{"formula": "amorphous Ge21As25S27Se27", "xc": "ML-r2SCAN meta-GGA", "remark": "a learned potential made the glass", "static dielectric constant": 9.1}
{"formula": "glassy indium yttrium oxynitride (Y/(In+Y) = 0.17, N/(N+O) = 0.15)", "xc": "ML-r2SCAN meta-GGA", "remark": "a learned potential made the glass", "static dielectric constant": 17.7}
{"formula": "glassy hafnium silicon oxynitride (Si/(Hf+Si) = 0.26, N/(N+O) = 0.5)", "xc": "ML-r2SCAN meta-GGA", "remark": "a learned potential made the glass", "static dielectric constant": 19.5}
{"formula": "glassy Al₀.₄Zr₀.₃₁Hf₀.₂₆Y₀.₀₃O₁.₇₈", "xc": "ML-r2SCAN meta-GGA", "remark": "a learned potential made the glass", "static dielectric constant": 16.5}
{"formula": "amorphous Hf80Sr11Si9 oxynitride with 31% N", "xc": "ML-r2SCAN meta-GGA", "remark": "a learned potential made the glass", "static dielectric constant": 19.4}
{"formula": "glassy Ta₀.₆₅Y₀.₃₁Hf₀.₀₄O₂.₁₇", "xc": "ML-r2SCAN meta-GGA", "remark": "a learned potential made the glass", "static dielectric constant": 18.9}
{"formula": "glassy Pb₀.₃₅Ti₀.₂₇Bi₀.₂Hf₀.₁₈O₁.₅₅", "xc": "ML-r2SCAN meta-GGA", "remark": "a learned potential made the glass", "static dielectric constant": 23.6}
{"formula": "glassy Si₀.₄₄B₀.₄Zn₀.₁₆O₁.₆₄", "xc": "ML-r2SCAN meta-GGA", "remark": "a learned potential made the glass", "static dielectric constant": 4.66}
{"formula": "amorphous Y46W25Zr21Hf8 oxide", "xc": "ML-r2SCAN meta-GGA", "remark": "a learned potential made the glass", "static dielectric constant": 18.2}
{"formula": "amorphous Si60Pd31B9 oxide", "xc": "ML-r2SCAN meta-GGA", "remark": "a learned potential made the glass", "static dielectric constant": 5.89}
{"formula": "glassy Hf₀.₃₈La₀.₂₇Si₀.₂₃Ta₀.₁₂O₁.₉₃", "xc": "ML-r2SCAN meta-GGA", "remark": "a learned potential made the glass", "static dielectric constant": 16.2}
{"formula": "amorphous Al80Si17B3 oxynitride with 33% N", "xc": "ML-r2SCAN meta-GGA", "remark": "a learned potential made the glass", "static dielectric constant": 8.6}
{"formula": "glassy In₀.₇₁Sn₀.₁₈Si₀.₁₁O₁.₆₅", "xc": "ML-r2SCAN meta-GGA", "remark": "a learned potential made the glass", "static dielectric constant": 14.7}
{"formula": "amorphous In39Ge36Si25 oxide", "xc": "ML-r2SCAN meta-GGA", "remark": "a learned potential made the glass", "static dielectric constant": 9.4}
{"formula": "amorphous Al81Sn19 oxide", "xc": "ML-r2SCAN meta-GGA", "remark": "a learned potential made the glass", "static dielectric constant": 10.0}
{"formula": "glassy Hf₀.₄₄Lu₀.₃₉Ge₀.₁₇O₁.₈", "xc": "ML-r2SCAN meta-GGA", "remark": "a learned potential made the glass", "static dielectric constant": 15.5}
{"formula": "glassy P₀.₆₂Si₀.₃₁Sc₀.₀₇O₂.₂₇", "xc": "ML-r2SCAN meta-GGA", "remark": "a learned potential made the glass", "static dielectric constant": 4.85}
{"formula": "amorphous N96La4 oxide", "xc": "ML-r2SCAN meta-GGA", "remark": "a learned potential made the glass", "static dielectric constant": 7.6}
{"formula": "glassy Zr₀.₅₉Al₀.₂₈W₀.₁₃O₁.₉₉", "xc": "ML-r2SCAN meta-GGA", "remark": "a learned potential made the glass", "static dielectric constant": 17.6}
{"formula": "glassy N-Si (31 at.% Si, balance N, 2.445 g/cc)", "xc": "ML-r2SCAN meta-GGA", "remark": "a learned potential made the glass", "static dielectric constant": 7.23}
{"formula": "glassy In₀.₄₁La₀.₃₂Si₀.₁₇Sn₀.₁O₁.₆₄", "xc": "ML-r2SCAN meta-GGA", "remark": "a learned potential made the glass", "static dielectric constant": 16.7}
{"formula": "amorphous Sc₂O₃-SiO₂-ZrO₂-In₂O₃ (36.5 mol% SiO₂, 17.5 mol% ZrO₂ and 8 mol% In₂O₃, balance Sc₂O₃)", "xc": "ML-r2SCAN meta-GGA", "remark": "a learned potential made the glass", "static dielectric constant": 14.7}
{"formula": "glassy Ge₀.₆₅Te₀.₁₄Sb₀.₁₃Si₀.₀₈", "xc": "ML-r2SCAN meta-GGA", "remark": "a learned potential made the glass", "static dielectric constant": 25.4}
{"formula": "amorphous As26Ge16In29Se29", "xc": "ML-r2SCAN meta-GGA", "remark": "a learned potential made the glass", "static dielectric constant": 22.3}